A fitted model's guesses for known or invented materials.

Within ML-r2SCAN with HSE06 band edges, As_S in Cu₂SiS₃ (Cmc2₁) (remark: further charges may be stable) is found to have a transition level above valence band (0/-1) of 0.66 eV. Ce on Ge's site in Ag2CdGeTeS3 (Cm) was studied in ML-r2SCAN+rVV10 with HSE06 band edges (remark: further charges may be stable), where its transition level above valence band (0/-1) equals 0.94 eV. Within ML-r2SCAN with HSE06 band edges, V_As in ZnGeAsP (I2₁2₁2₁) (remark: further charges may be stable) is found to have a transition level above valence band (0/-1) of 0.55 eV. Ni_Mg in low-pressure magnesium boron nitride was studied in ML-DD-RSH-CAM (remark: further charges may be stable), where its transition level above valence band (0/-1) equals 3.29 eV. Within ML-HSE06, Al on Sn's site in CdSnSbP (Cc) (remark: further charges may be stable) is found to have a transition level above valence band (0/-1) of 0.02 eV. Within ML-r2SCAN with HSE06 band edges, V_As in HgAs₂ (Pna2₁) (remark: further charges may be stable) is found to have a transition level above valence band (0/-1) of 0.50 eV. Within ML-HSE06, C_Se in ordered Zn₀.₂₅Mg₀.₇₅Se (R3m) (remark: further charges may be stable) is found to have a transition level above valence band (0/-1) of 1.35 eV. Within ML-r2SCAN+rVV10 with HSE06 band edges, Mn_Al in K₃Al₂As₃ (P2₁/m) (remark: further charges may be stable) is found to have a transition level above valence band (0/-1) of 0.65 eV.